Estimates from a network trained on simulations for possibly hypothetical materials (not calculations)

We ran ML-r²SCAN+rVV10 with HSE06 band edges on NdS(100) on an AlSb(100) substrate, lattice match 2 (remark: this method failed a lab check; 4f levels left out) and found that its Schottky barrier to the conduction band is 0.90 eV. We ran ML-RPBE on the (10-11) surface of rhombohedral WMo<sub>2</sub>N<sub>6</sub> (space group R-3m) and found that its DFT-RPBE adsorption energy E<sub>ads</sub> of C is 2.71 eV. When amorphous Sc56Al24Ta12As8 oxide is calculated with ML-DFT (r2SCAN) (remark: a learned potential made the glass), the predicted band gap including tail states is 3.90 eV. When amorphous FeCoB (atomic ratio Fe:Co:B = 79:10:11) is calculated with ML-DFT (r2SCAN) (remark: a learned potential made the glass; the modulus is about 15% above a fully relaxed glass's), the Young modulus is 158 GPa. When monoclinic F6 Li1 Mo1 Rb2 (space group No. 12) is calculated with ML-r²SCAN+U, the effective mass of holes is 19.4 m_e. When monoclinic sodium tetrasilicate (space group P2/c) is calculated with ML-r²SCAN, quasi-harmonic to first order, the r2SCAN-calculated average linear thermal expansivity at T = 300 K is 10.2 ppm/K. We ran ML-DFT (r2SCAN) on BaCu(TeO3)2 (space group Pmn21) and found that its effective mass of holes is 3.5 m_e. We ran ML-DFT (r2SCAN) on a V<sub>O</sub><sup>0</sup> center in monoclinic YbCuW<sub>2</sub>O<sub>8</sub> (space group P2/c) (O-rich) and found that its E<sub>f</sub> is 4.25 eV.